Estimates for ideal, clean interfaces

At the surrogate r2SCAN+rVV10 level, TmMg(100) (Pm$\bar{3}$m) on SrHfO$_{3}$(010) (Pnma) (remark: this method failed a lab check: work of separation) shows an interface separation energy of 1.91 J/m².

According to surrogate r2SCAN+rVV10, NdGa$_{2}$(10$\bar{1}$1) (P6/mmm) on CuInSe$_{2}$(110) (I$\bar{4}$2d) (remark: this method failed a lab check: work of separation) has an interface separation energy of 1.46 J/m².

At the surrogate r2SCAN+rVV10 level, Ca$_{2}$PI(0001) (R$\bar{3}$m) on HfO$_{2}$(001) (P4$_{2}$/nmc) shows an interface separation energy of 0.19 J/m².

At the surrogate r2SCAN+rVV10 level, Cu(110) (Fm$\bar{3}$m) on BaSe$_{3}$(100) (P$\bar{4}$2$_{1}$m) (remark: this method failed a lab check: work of separation) shows an interface separation energy of 2.02 J/m².